| Compound | Symmetry | Case | Method | Remark | Result |
|---|---|---|---|---|---|
| orthorhombic As2 O7 Sr1 Zn1 | No. 40 | at 300 K | ML-r²SCAN | - | phonon thermal conductivity of the isotopically pure crystal 1.82 W/(m·K) |
| Zn3Ba on amorphous HfO2 | - | - | ML-r²SCAN | a learned potential made the glass | work per unit area to separate the interface without relaxation 1.82 J m⁻² |
| Mg3IrY3Si2 | P-62m | (10-10) surface | ML-GGA-PBEsol | - | surface energy per unit area 1.21 J m⁻² |
| monoclinic O5 Sb2 | No. 15 | - | ML-GGA-PBEsol | - | bulk elastic modulus 145 GPa |
| CdTe(110)/hexagonal ZnS(0001)A [4H polytype] interface, lattice match 2 | - | - | ML-r2SCAN+rVV10 | this method failed a lab check | W$_{sep}$ 0.52 J m⁻² |
| orthorhombic Ca2 Cl7 Cs1 Rb2 | No. 36 | - | ML-r2SCAN+rVV10 | - | formation enthalpy -2.58 eV/atom |
| Mg$_{0.0625}$Cd$_{0.9375}$S/InP on a (001) InP substrate | - | - | ML-HSE06 with spin–orbit coupling | this method failed a lab check | valence band lineup (Cd$_{0.9375}$Mg$_{0.0625}$S measured from InP) -0.93 eV |
| triclinic B2 Cl8 Cs1 Tl1 | No. 2 | - | ML-r2SCAN+rVV10 | - | estimated band-gap energy 5.33 eV |
| monoclinic Fe1 O16 Ta1 Ti6 | No. 12 | - | ML-r2SCAN+U | without LO-TO splitting | highest Γ-point phonon frequency 836 cm⁻¹ |
| Sn3I4Br2 | Fdd2 | - | ML-r²SCAN | - | hole mass 1.02 m_e |
| tetragonal Hf2 Zn3 | No. 139 | (1 1 0) surface plane | ML-r2SCAN+rVV10 | - | work function Φ 4.45 eV |
| RhTe$_{2}$ contact to SiGe(110) | - | - | ML-r2SCAN with HSE06 band edges | this method failed a lab check | n-type Schottky barrier 0.73 eV |